Machine-learning estimates, not calculations

| crystal | method | work of separation [J/m²] |
|---|---|---|
| Pm-3m TlBr(110) on I41/a SrZnF4(001) | ML-predicted r²SCAN+rVV10 | 0.46 |